# ML estimates (not calculations)

CaNi(PO4)(OH) (P212121) was studied in ML-r2SCAN+U (remark: without LO-TO splitting), where its highest phonon wavenumber at q = 0 (without LO–TO splitting) equals 3535 cm-1.
chalcopyrite MgSiSb2 was studied in ML-r2SCANh (remark: without LO-TO splitting), where its highest phonon wavenumber at q = 0 (without LO–TO splitting) equals 349 cm-1.
monoclinic Ta2Ga3O9 (P2/c) was studied in ML-PBEsol (remark: without LO-TO splitting), where its highest phonon wavenumber at q = 0 (without LO–TO splitting) equals 849 cm-1.
tetragonal BaFeSn2O6 (P4_2/nmc) was studied in ML-r2SCAN+U (remark: without LO-TO splitting), where its highest phonon wavenumber at q = 0 (without LO–TO splitting) equals 721 cm-1.
cubic MgC23 (Pm-3n) was studied in ML-r2SCAN (remark: without LO-TO splitting), where its highest phonon wavenumber at q = 0 (without LO–TO splitting) equals 1523 cm-1.
CsFe2F6 (C2/m) was studied in ML-r2SCAN+U (remark: without LO-TO splitting), where its highest phonon wavenumber at q = 0 (without LO–TO splitting) equals 519 cm-1.
tetragonal Rb2AgLuF6 (I4/m) was studied in ML-r2SCAN (remark: without LO-TO splitting), where its highest phonon wavenumber at q = 0 (without LO–TO splitting) equals 495 cm-1.
tetragonal UTe16As2Pt2Rh8 (I4/mmm) was studied in ML-r2SCAN (remark: without LO-TO splitting), where its highest phonon wavenumber at q = 0 (without LO–TO splitting) equals 229 cm-1.
cubic LaZn (Pm-3m) was studied in ML-r2SCAN (remark: without LO-TO splitting), where its highest phonon wavenumber at q = 0 (without LO–TO splitting) equals 119 cm-1.
tetragonal Ca2SbO5 (I4mm) was studied in ML-r2SCAN (remark: without LO-TO splitting), where its highest phonon wavenumber at q = 0 (without LO–TO splitting) equals 809 cm-1.
cubic Si6Pd7Al16 (Fm-3m) was studied in ML-r2SCAN (remark: without LO-TO splitting), where its highest phonon wavenumber at q = 0 (without LO–TO splitting) equals 407 cm-1.
hexagonal Ir2InGa2 (P6_3/mmc) was studied in ML-r2SCAN (remark: without LO-TO splitting), where its highest phonon wavenumber at q = 0 (without LO–TO splitting) equals 225 cm-1.
Within ML-r2SCANh, Mg2Be3Hg3Se8 (Amm2) (remark: without LO-TO splitting) is found to have a highest phonon wavenumber at q = 0 (without LO–TO splitting) of 509 cm-1.
Within ML-PBEsol+U, monoclinic Cs4V2S7 (C2/m) (remark: without LO-TO splitting) is found to have a highest phonon wavenumber at q = 0 (without LO–TO splitting) of 522 cm-1.
Within ML-r2SCAN, orthorhombic TiTb3 (Immm) (remark: without LO-TO splitting) is found to have a highest phonon wavenumber at q = 0 (without LO–TO splitting) of 166 cm-1.
Within ML-r2SCAN, cubic Y5Mg24 (I-43m) (remark: without LO-TO splitting) is found to have a highest phonon wavenumber at q = 0 (without LO–TO splitting) of 297 cm-1.
triclinic Hf2Al2VZnB3O15 (P-1) was studied in ML-PBE0 (remark: without LO-TO splitting), where its highest phonon wavenumber at q = 0 (without LO–TO splitting) equals 1183 cm-1.
orthorhombic Li2PtS2 (Cmc2_1) was studied in ML-r2SCAN (remark: without LO-TO splitting), where its highest phonon wavenumber at q = 0 (without LO–TO splitting) equals 410 cm-1.
orthorhombic La3Ru (Pnma) was studied in ML-r2SCAN (remark: without LO-TO splitting), where its highest phonon wavenumber at q = 0 (without LO–TO splitting) equals 139 cm-1.
Within ML-r2SCANh, RbErZr3Ti4O16 (P1) (remark: without LO-TO splitting) is found to have a highest phonon wavenumber at q = 0 (without LO–TO splitting) of 847 cm-1.
Sb4O5Br2 (P21/c) was studied in ML-r2SCAN+rVV10 (remark: without LO-TO splitting), where its highest phonon wavenumber at q = 0 (without LO–TO splitting) equals 782 cm-1.
Within ML-r2SCAN, tetragonal Hf8Mg12Zr10Sc5 (I4/mmm) (remark: without LO-TO splitting) is found to have a highest phonon wavenumber at q = 0 (without LO–TO splitting) of 267 cm-1.
Within ML-r2SCANh, trigonal Gd3Y2Pa5Te20 (P31m) (remark: without LO-TO splitting) is found to have a highest phonon wavenumber at q = 0 (without LO–TO splitting) of 167 cm-1.
orthorhombic Cu2CdGeTe2S2 (Fmm2) was studied in ML-r2SCAN (remark: without LO-TO splitting), where its highest phonon wavenumber at q = 0 (without LO–TO splitting) equals 322 cm-1.
HgTi3O7 (Pnma) was studied in ML-r2SCAN (remark: without LO-TO splitting), where its highest phonon wavenumber at q = 0 (without LO–TO splitting) equals 920 cm-1.
orthorhombic BaLuInS4 (Pca2_1) was studied in ML-HSE06 (remark: without LO-TO splitting), where its highest phonon wavenumber at q = 0 (without LO–TO splitting) equals 364 cm-1.
Within ML-r2SCAN+U, monoclinic Cu2W3SO10 (C2/c) (remark: without LO-TO splitting) is found to have a highest phonon wavenumber at q = 0 (without LO–TO splitting) of 972 cm-1.
Ir(SO4)2 (C2/m) was studied in ML-r2SCAN (remark: without LO-TO splitting), where its highest phonon wavenumber at q = 0 (without LO–TO splitting) equals 1315 cm-1.
Within ML-r2SCAN+rVV10, C10H11N3O3 (Pmc21) (remark: without LO-TO splitting) is found to have a highest phonon wavenumber at q = 0 (without LO–TO splitting) of 3367 cm-1.
Within ML-r2SCAN, tetragonal CoRhAs (P4/nmm) (remark: without LO-TO splitting) is found to have a highest phonon wavenumber at q = 0 (without LO–TO splitting) of 307 cm-1.
Within ML-r2SCAN, tetragonal TbPdSb2 (P4/nmm) (remark: without LO-TO splitting) is found to have a highest phonon wavenumber at q = 0 (without LO–TO splitting) of 173 cm-1.
Within ML-r2SCAN, hexagonal YNi2Fe9 (P6_3/mmc) (remark: without LO-TO splitting) is found to have a highest phonon wavenumber at q = 0 (without LO–TO splitting) of 348 cm-1.